# Machine-learning estimates for known or invented materials (not first-principles results)

Calculations on Sr5O2(AsO4)2 [P21] with ML-HSE06 yield an estimated VBM–CBM gap of 3.91 eV.
With ML-DD-r2SCANH with spin-orbit coupling, we obtain for SrCdYBiO<sub>6</sub> [P-1] an estimated VBM–CBM gap of 3.81 eV.
With ML-HSE06, we obtain for NiTa<sub>3</sub>N<sub>2</sub> [P6<sub>3</sub>/mmc] an estimated VBM–CBM gap of 0.00 eV.
With ML-HSE06, we obtain for C<sub>22</sub>H<sub>30</sub>MgO<sub>10</sub> [P-1] an estimated VBM–CBM gap of 4.23 eV.
Calculations on Ba<sub>2</sub>GeV<sub>6</sub>O<sub>15</sub> [P-1] with ML-HSE06 yield an estimated VBM–CBM gap of 2.24 eV.
With ML-GW (G0W0 from r2SCAN), we obtain for Zr<sub>3</sub>TiSi<sub>4</sub>O<sub>14</sub> [C2/m] an estimated VBM–CBM gap of 1.84 eV.
Calculations on Zn<sub>3</sub>W<sub>2</sub>TeO<sub>12</sub> [P2/c] with ML-HSE06 yield an estimated VBM–CBM gap of 4.14 eV.
With ML-HSE06, we obtain for BaYAuSe<sub>3</sub> [C2/m] an estimated VBM–CBM gap of 1.02 eV.
With ML-HSE06, we obtain for SnNbS<sub>2</sub> [P6<sub>3</sub>/mmc] an estimated VBM–CBM gap of 0.00 eV.
Calculations on CsAg<sub>2</sub>BrCl<sub>2</sub> [P2<sub>1</sub>/m] with ML-HSE06 yield an estimated VBM–CBM gap of 3.35 eV.
With ML-HSE06, we obtain for KAuI<sub>2</sub> (potassium diiodoaurate(I)) [R-3m] an estimated VBM–CBM gap of 4.00 eV.
With ML-DD-RSH-CAM, we obtain for TlLaS<sub>2</sub> [R-3m] an estimated VBM–CBM gap of 2.81 eV.
With ML-HSE06, we obtain for ScSbS<sub>4</sub> [Pc] an estimated VBM–CBM gap of 1.31 eV.
With ML-HSE06, we obtain for Nb<sub>4</sub>NiNO<sub>9</sub> [Cm] an estimated VBM–CBM gap of 0.37 eV.
With ML-HSE06, we obtain for K<sub>2</sub>ErWO<sub>4</sub>(PO<sub>4</sub>) [Ibca] (remark: 4f levels left out) an estimated VBM–CBM gap of 6.42 eV.
Calculations on Er<sub>9</sub>Ti<sub>3</sub>V<sub>5</sub>Te<sub>14</sub> [R3m] with ML-HSE06 (remark: 4f levels left out) yield an estimated VBM–CBM gap of 0.14 eV.